Predictions of a model fitted to DFT for materials that may not exist (not simulated directly)

ScPSe<sub>4</sub> (space group P-1) / ML-r2SCAN and r2SCAN+rVV10 / static permittivity: 9.7
MgHgCd<sub>2</sub>Se<sub>4</sub> (space group I-42m) / ML-HSEsol / static permittivity: 10.5